Provenance: each value below was estimated by a machine-learned model emulating the named method, and none was calculated or measured. Some random noise has been added.

According to estimated r²SCAN, the segregation energy (best interface site versus semiconductor bulk, negative values favour pile-up) for a single P atom replacing Si located at the SiGe(100)/amorphous Al$_{0.6}$Hf$_{0.4}$O$_{1.7}$ boundary (remark: an idealized interface; a learned potential made the glass) equals about -1.3 eV.
Estimated r²SCAN puts the interfacial segregation energy for one Au atom in an interstitial position at the plane of contact between alpha-FeSi$_2$ and Si(100) (remark: an idealized interface) at -2.36 eV.
Estimated segregation energy (minimum dopant energy over interface sites minus its energy within the semiconductor) for the Ru_i defect at an interface site in the Gd$_5$Si$_3$/Si(111) stack (remark: an idealized interface) (estimated r²SCAN): about -2.8 eV.
The estimated r²SCAN prediction for the segregation energy (minimum dopant energy over interface sites minus its energy within the semiconductor) of one H atom in an interstitial position at the interface of Fe$_3$Si on Si(111) (remark: an idealized interface) is about -1.3 eV.
Next is a single Ag interstitial at the interface of Pt$_2$Si on SiGe(110) (remark: an idealized interface), where estimated r²SCAN puts the segregation energy (dopant energy at the best interface site minus that inside the semiconductor) at about -2.2 eV.
Estimated r²SCAN segregation energy per atom (most stable interface position minus a position inside the semiconductor) for an extra Co atom between lattice sites at an interface site in the HfRh$_3$/Si(110) stack (remark: an idealized interface): -2.4 eV.
For the Ga_Si substitutional defect at the interface of TaIr$_3$ on Si(110) (remark: an idealized interface), the segregation energy (energy change on moving the dopant from inside the semiconductor to its most stable interface site) at the estimated r²SCAN level of theory is -1.1 eV.
Based on estimated r²SCAN, the dopant segregation energy (best interface site relative to the semiconductor interior, negative if the interface is preferred) for one B atom in an interstitial position at the plane of contact between IrO$_2$ (rutile type) and Si(111) (remark: an idealized interface) is estimated at about -2.8 eV.
For a system consisting of the N interstitial at the interface that Si(100) forms with ZrVSi (relaxed from COD 9008332) (remark: an idealized interface), the estimated r²SCAN segregation energy (energy change on moving the dopant from inside the semiconductor to its most stable interface site) is -1.7 eV.
